Machine-learning estimates, not calculations

orthorhombic BeO2H2(011)/orthorhombic BaGeO3(001) junction by ML-estimated r²SCAN+rVV10 → work of separation per unit area 0.8 J/m2
cubic Cu3Au(100)/cubic LaTe(100) junction by ML-estimated r²SCAN+rVV10 → work of separation per unit area 1.7 J/m2
cubic TmTl(110)/orthorhombic Hf3AlN(010) junction by ML-estimated r²SCAN+rVV10 → work of separation per unit area 2.9 J/m2
rhombohedral NaTmS2(10-14)/orthorhombic CaZrO3(001) junction by ML-estimated r²SCAN+rVV10 → work of separation per unit area 0.9 J/m2
cubic NdZn(111)/cubic InSb(111)B junction by ML-estimated r²SCAN+rVV10 (remark: this method failed a lab check: work of separation) → work of separation per unit area 2 J/m2
trigonal Ta2N(0001)/cubic MgAu(111) junction by ML-estimated r²SCAN+rVV10 → work of separation per unit area 3.2 J/m2
R-3c Ga2O3(01-12) on Pmc21 AlGaN2(100) [wurtzite (11-20)] by ML-estimated r²SCAN+rVV10 → work of separation per unit area 3.6 J/m2
trigonal SrMg2As2(0001)/monoclinic MgGeO3(110) junction by ML-estimated r²SCAN+rVV10 → work of separation per unit area 0.8 J/m2
cubic VTc(111)/orthorhombic Cu3Sn(021) junction by ML-estimated r²SCAN+rVV10 → work of separation per unit area 3.7 J/m2
cubic Tl2PtCl6(100)/tetragonal Zr3GeO8(001) junction by ML-estimated r²SCAN+rVV10 → work of separation per unit area 0.3 J/m2
tetragonal ZnGa2Te4(100)/cubic BN(100) junction by ML-estimated r²SCAN+rVV10 → work of separation per unit area 0.7 J/m2
P21/c Pb2O3(100) on Fm-3m CaF2(110) by ML-estimated r²SCAN+rVV10 → work of separation per unit area 1 J/m2
Fm-3m NiSi2(110) on Im-3m W(110) by ML-estimated r²SCAN+rVV10 → work of separation per unit area 4.5 J/m2
monoclinic TaTe2(20-1)/cubic K2Te(111) junction by ML-estimated r²SCAN+rVV10 (remark: this method failed a lab check: work of separation) → work of separation per unit area 0.3 J/m2
tetragonal PbTiO3(100)/cubic KI(110) junction by ML-estimated r²SCAN+rVV10 → work of separation per unit area 0.6 J/m2
tetragonal Pt2Si(101)/cubic ScNi2(100) junction by ML-estimated r²SCAN+rVV10 → work of separation per unit area 3.9 J/m2
hexagonal NbSe2(0001)/orthorhombic NiGe(001) junction by ML-estimated r²SCAN+rVV10 → work of separation per unit area 1.2 J/m2
cubic NdSe(100)/hexagonal AuSn(10-11) junction by ML-estimated r²SCAN+rVV10 → work of separation per unit area 1.5 J/m2
Li(110) on NiGe(111) (MnP structure) by ML-estimated r²SCAN+rVV10 (remark: this method has passed no lab check, and failed one on pairs that react) → interface separation energy 2 J/m2
cubic Ti3AlN(100)/trigonal Ta2C(01-11) junction by ML-estimated r²SCAN+rVV10 → work of separation per unit area 4 J/m2
Ca-terminated CaZrO3(010) with a CuAu(101) overlayer by ML-estimated r²SCAN+rVV10 (remark: this method failed a lab check: a work of adhesion's change between two substrates) → interface separation energy 1 J/m2
Na2O(111) with a Ta(110) overlayer by ML-estimated r²SCAN+rVV10 (remark: this method failed a lab check: a work of adhesion's change between two substrates) → interface separation energy 0.5 J/m2
tetragonal WSi2(110)/tetragonal LaCuOSe(100) junction by ML-estimated r²SCAN+rVV10 (remark: this method failed a lab check: work of separation) → work of separation per unit area 1.4 J/m2
cubic Ba3SnO(111)/hexagonal Ti2AlN(0001) junction by ML-estimated r²SCAN+rVV10 → work of separation per unit area 2.3 J/m2
Imm2 Cu2GeTe3(101) on Fm-3m Li2Se(111) by ML-estimated r²SCAN+rVV10 (remark: this method failed a lab check: work of separation) → work of separation per unit area 0.5 J/m2
InTaO4(010) with an Al3Sc(111) overlayer by ML-estimated r²SCAN+rVV10 (remark: this method failed a lab check: a work of adhesion's change between two substrates) → interface separation energy 2 J/m2
cubic BaSnO3(100)/tetragonal MgSiAs2(001) junction by ML-estimated r²SCAN+rVV10 → work of separation per unit area 1.7 J/m2
P-6m2 MoC(10-10) on Fd-3m YNi2(110) by ML-estimated r²SCAN+rVV10 → work of separation per unit area 4.7 J/m2
rhombohedral CuRhO2(10-14)/trigonal BiPO4(0001) junction by ML-estimated r²SCAN+rVV10 → work of separation per unit area 1 J/m2
tetragonal YPO4(100)/tetragonal HfGeO4(112) junction by ML-estimated r²SCAN+rVV10 → work of separation per unit area 2 J/m2
P-421m BaTe3(100) on F-43m ZnSe(110) by ML-estimated r²SCAN+rVV10 → work of separation per unit area 0.3 J/m2
cubic Ti3AlN(110)/tetragonal PdHg(101) junction by ML-estimated r²SCAN+rVV10 → work of separation per unit area 3.4 J/m2